This document contains no calculations or measurements, only machine-learned estimates of what each named method would give. Some random noise has been added.

For a system consisting of a H–La defect pair (H_P–La_Ga) in 3C-GaP, the ML-predicted HSE06 binding energy (positive if they attract) (between neutral defects) is about 1.94 eV.
With the ML-predicted r2SCAN+rVV10 functional, the work of separation for the Nb(110)/Ta-terminated Ta$_{2}$B(001) (CuAl2 structure) boundary decorated with 1.5e14 F atoms per square centimetre (remark: this method has passed no lab check, and failed one on pairs that react) works out to 4.1 J/m2.
Based on ML-predicted HSE06, the binding energy (positive if they attract) (between neutral defects) for the Ru interstitial next to a substitutional Pd impurity at the Zn site (Ru_i–Pd_Zn) in wurtzite zinc oxide (P63mc) is estimated at 3.1 eV.
For the impurity-modified work of separation for Os(0001)/Ta$_{2}$C(01$\bar{1}$2) (anti-CdI2 structure) with P impurities at 1.4e15 cm⁻² between film and substrate (remark: not checked against measurements), the ML-predicted r2SCAN value is 3.1 J/m2.
Note that the ML-predicted HSE06 association energy (positive if bound) for neutral defects for a vacancy of Al next to Sr on Al's site in α-Al2O3 (R-3c) is about 0.2 eV.
The table lists the ML-predicted r2SCAN+rVV10 interfacial work of separation (both surfaces relaxed, impurity retained by the one that binds it more strongly) for the interface between Ag(001) and WSi$_{2}$(001) (molybdenum disilicide structure) containing 2.2 atoms of N per square nanometre (remark: this method has passed no lab check, and failed one on pairs that react) as 2.28 J/m2.
When the (Al_i–Li_i) defect complex in α-tin monoxide (P4/nmm) is treated with ML-predicted HSE06, the association energy (neutral pair from neutral constituents, > 0 is attractive) is about 0.5 eV.
Method: ML-predicted HSE06; property: association energy (neutral pair from neutral constituents, positive if bound); structure: Hf on Ge's site next to Ru on Ge's site in diamond-cubic Ge (Fd-3m); value: about 1.3 eV.
For substitutional Be at the plane of contact between a-Sn$_{0.6}$Zn$_{0.4}$O$_{1.6}$ and Si(100) (remark: an idealized interface; a learned potential made the glass), the segregation energy (negative when the best interface site is more stable than a site inside the semiconductor) expected from ML-predicted r2SCAN is about -1.1 eV.
Evaluating the binding energy of the complex (neutral pair from neutral constituents, positive = bound) for the Ni_i–Li_i pair in monoclinic HfO2 with ML-predicted HSE06 gives 0.7 eV.
ML-predicted r2SCAN+rVV10 relaxed work of separation (impurity left on the energetically preferred surface) for TiSi(001) (FeB structure) covered first with C at a coverage of 1.25 ML and then with In(101) (remark: this method has passed no lab check, and failed one on pairs that react): 0.6 J/m2.
Density functional theory with ML-predicted HSE06 puts the binding energy (positive if they attract) (between neutral defects) for the Mn_i-Li_i associate in Si at 1.2 eV.
Density functional theory with ML-predicted r2SCAN puts the impurity-modified work of separation for Si-terminated Ti$_{3}$SiC$_{2}$(0001) (312 MAX structure) covered first with 8.2 atoms/nm² of B and then with Sn(100) (remark: not checked against measurements) at about 0.9 J/m2.
For the E_bind for neutral pair from neutral constituents (positive means attraction) of the H-Sr pair (H_i–Sr_Zn) in cubic zinc telluride, ML-predicted HSE06 yields about 1.0 eV.
For a defect pair of Zn at an interstitial site and an Y substitutional in elemental silicon, the ML-predicted HSE06 binding energy E_b for neutral defects (energy cost of separating the pair) is 2.40 eV.
As for an interstitial Co atom added to the vacancy-centred P4V cluster in diamond-cubic Ge (Fd$\bar{3}$m) (remark: all defects neutral), the binding energy of the added interstitial with ML-predicted HSE06 comes out at 3.71 eV.
